glassy Si36.2Al4.5O19.6N39.7; ML-r2SCAN with HSE06's shift (remark: a learned potential made the glass; this method failed a lab check); estimated Tauc bandgap Eg 4.95 eV
amorphous Ge49Sc39Mo12 oxide; ML-r2SCAN with HSE06's shift (remark: a learned potential made the glass; this method failed a lab check); estimated Tauc bandgap Eg 4.34 eV
glassy Ga38.2Sc7.3O27.3N27.3; ML-r2SCAN with HSE06's shift (remark: a learned potential made the glass; this method failed a lab check); estimated Tauc bandgap Eg 2.95 eV
glassy W-La-Sc-O (cation ratio W:La:Sc = 73:17:10); ML-r2SCAN with HSE06's shift (remark: a learned potential made the glass; this method failed a lab check); estimated Tauc bandgap Eg 4.28 eV
glassy Hf21.1La19.5O35N24.3; ML-r2SCAN with HSE06's shift (remark: a learned potential made the glass; this method failed a lab check); estimated Tauc bandgap Eg 3.26 eV
amorphous Ge27Sc73; ML-r2SCAN with HSE06's shift (remark: a learned potential made the glass; this method failed a lab check); estimated Tauc bandgap Eg 2.61 eV
glassy Sb-Te-S-Se (29 at.% Te, 16 at.% S and 5 at.% Se, balance Sb); ML-r2SCAN with HSE06's shift (remark: a learned potential made the glass; this method failed a lab check); estimated Tauc bandgap Eg 0.64 eV
amorphous Si90B7Y3 oxynitride with 45% N; ML-r2SCAN with HSE06's shift (remark: a learned potential made the glass; this method failed a lab check); estimated Tauc bandgap Eg 5.01 eV
glassy As-Te-S (45 at.% Te and 8 at.% S, balance As); ML-r2SCAN with HSE06's shift (remark: a learned potential made the glass; this method failed a lab check); estimated Tauc bandgap Eg 0.72 eV
amorphous La71Si29 oxynitride with 33% N; ML-r2SCAN with HSE06's shift (remark: a learned potential made the glass; this method failed a lab check); estimated Tauc bandgap Eg 3.54 eV
melt-quenched amorphous Nb-In-Bi (30 at.% In and 23 at.% Bi, balance Nb); ML-r2SCAN with HSE06's shift (remark: a learned potential made the glass; this method failed a lab check); estimated Tauc bandgap Eg 1.90 eV
glassy Si-Pb-Te (6 at.% Pb and 6 at.% Te, balance Si); ML-r2SCAN with HSE06's shift (remark: a learned potential made the glass; this method failed a lab check); estimated Tauc bandgap Eg 1.07 eV